Q: What does ML-r2SCAN with HSE06 band edges give for VB on AlGaN₂(000-1) (remark: this method failed a lab check)?
A: The Schottky barrier Φn is 1.18 eV.

Task: estimate the ML-DFT-r2SCAN result for PtCuLa (P-62m, #189).
Answer: predicted VBM–CBM gap 0.00 eV